Approximate values: calculated results with some random noise added.

According to approximate HSE, the metastable charge-state transition level (+/0) referenced to the VBM for Mg on Zn's site next to N on O's site in InGaZnO4 (P2/m, an ordered alloy) equals about 0.62 eV.
The short answer is that the approximate r²SCAN metastable charge-state transition level (2-/3-) referenced to the VBM for a defect pair of a Ge-for-Si substitution and a C-for-Si substitution in β-Si3N4 is 4.37 eV.
Here the metastable charge-state transition level (-/2-) referenced to the VBM for a defect pair of a H interstitial and an Al-for-Si substitution in HfSiO4 (I41/amd, #141) is given by approximate HSE as about 3.76 eV.
We consider a defect pair of a Zn-for-In substitution and a N-for-O substitution in bixbyite In2O3 (Ia-3, #206), for which the approximate r²SCAN metastable charge-state transition level (+/0) referenced to the VBM is 2.07 eV.
Next is a defect pair of a vacant C site and a P-for-C substitution in 4H-SiC (P63mc, #186), where approximate r²SCAN puts the metastable charge-state transition level (0/-) referenced to the VBM at 2.27 eV.
If approximate HSE is used for a defect pair of a Sr-for-Hf substitution and a F-for-O substitution in ferroelectric orthorhombic HfO2, the resulting metastable charge-state transition level (-/2-) referenced to the VBM is about 5.92 eV.
The approximate HSE value of the metastable charge-state transition level (6+/5+) referenced to the VBM for a defect pair of a La-for-Al substitution and a C-for-O substitution in sapphire (Al2O3) (remark: C_O–La_Al(+6) may not be converged; the host may rearrange around C_O–La_Al(+6)) is about 2.2 eV.
The approximate HSE value of the metastable charge-state transition level (-/2-) referenced to the VBM for a defect pair of a Mg-for-Zr substitution and a C-for-O substitution in monoclinic ZrO2 (P21/c, #14) is about 3.69 eV.
What does approximate HSE give for the metastable charge-state transition level (2-/3-) referenced to the VBM of a defect pair of a N self-interstitial and a B-for-Al substitution in AlN (remark: the host may rearrange around B_Al–N_i(-3); B_Al–N_i(-3) may not be converged)? 3.90 eV.
Checked the approximate HSE metastable charge-state transition level (5+/4+) referenced to the VBM for C on O's site next to Ti on Hf's site in monoclinic HfO2 (P21/c) and got 1.18 eV.
The approximate r²SCAN prediction for the metastable charge-state transition level (5+/4+) referenced to the VBM of N on O's site next to Zr on Sc's site in cubic Sc2O3 (Ia-3) (remark: N_O–Zr_Sc(+5) has rearranged away from the named sites; N_O–Zr_Sc(+5) may not be converged) is about 0.4 eV.
